Estimates, from a fitted model

Table. ML-estimated Debye θ [K].
SiW5C2 = 392
Ti2SnRh = 317
LaFePO0.96F0.04 = 362
La3PtCl3O5 = 282
BaIn2 = 193
Ce0.8Mo0.2 = 151
P6/mmm B2Ru3V = 550
SrCuGe3 = 307
CaPtBi = 190
Ga3H = 285
Ba5Al4Bi5 = 168